None of the values below was calculated or measured; each is a machine-learned estimate of what the named method would yield. Some random noise has been added.

In this work, the work of adhesion (energy per area to part the interface into relaxed surfaces, leaving the impurity where the energy is lower) for the Ag(001)/MoB2(10-14) interface after the addition of 1 ML of Si (remark: not checked against measurements) at the ML-estimated r2SCAN meta-GGA level is 1.27 J m-2.
For the interfacial work of separation (both surfaces relaxed, impurity retained by the one that binds it more strongly) for an interface holding 0.25 ML of O between NiAl(110) and Al-terminated Ti2AlC(0001) (remark: this method has passed no lab check, and failed one on pairs that react), the ML-estimated r2SCAN+rVV10 value is about 2.3 J m-2.
Checked the ML-estimated r2SCAN+rVV10 relaxed film-substrate work of separation for V(110) bonded to LiTaO3(10-10) with 13.5 atoms/nm² of F in between (remark: this method failed a lab check: a work of adhesion's change between two substrates) and got 0.5 J m-2.
For the interfacial work of separation of the In(101)-on-TiSi(210) interface carrying N at an areal density of 6.9 nm^-2 (remark: not checked against measurements), ML-estimated r2SCAN meta-GGA yields 1.0 J m-2.
We report the ML-estimated r2SCAN meta-GGA relaxed work of separation (impurity left on the energetically preferred surface) for Pd(001) on polar orthorhombic hafnia-structured HfO2(210) with B at 0.81 monolayer coverage where the two meet (remark: not checked against measurements) as 1.3 J m-2.
The ML-estimated r2SCAN meta-GGA value of the relaxed work of separation (impurity left on the energetically preferred surface) for an overlayer of Al3Sc(111) on B-terminated VB2(0001) with 12.1 atoms of Cl per square nanometre at the buried interface (remark: not checked against measurements) is 0.00 J m-2.
The ML-estimated r2SCAN+rVV10 data give the interfacial work of separation for the Au(001)-on-Ni2B(112) interface carrying an amount of Zr equivalent to 1.20 ML (remark: this method has passed no lab check, and failed one on pairs that react) as 5.1 J m-2.
The entry for α-cristobalite-structured SiO2(101) covered first with 4.9e14 atoms/cm² of C and then with Pt(001) (remark: this method failed a lab check: a work of adhesion's change between two substrates) records the ML-estimated r2SCAN+rVV10 film-substrate work of separation (including relaxation, with the impurity remaining on the surface where it is more stable) as about 0.35 J m-2.
